crystal  theory  work of adhesion W_adh for rigid separation [J m⁻²]
monolayer SnSe2 on ZrSiS  ML-r²SCAN+rVV10  0.26
ML GeS/Au (111)  ML-r²SCAN+rVV10  0.82
ML GeSe/Au (100)  ML-r²SCAN+rVV10  1.03
ML antimonene/Au (100)  ML-r²SCAN+rVV10  1.07
ML α-In2Se3 (octahedral In down)/Sb (0001)  ML-r²SCAN+rVV10  0.29
monolayer GaSe on NbS2  ML-r²SCAN+rVV10  0.27
ML MoTe2/Fe (100)  ML-r²SCAN+rVV10  1.21
ML Sb2Te3/Pb (111)  ML-r²SCAN+rVV10  0.45
ML h-BN/Bi (01-12)  ML-r²SCAN+rVV10  0.27
ML SnSe2/Ir (111)  ML-r²SCAN+rVV10  2.80
ML WSe2/TiSe2  ML-r²SCAN+rVV10  0.29
monolayer HfSe2 on Td-WTe2  ML-r²SCAN+rVV10  0.25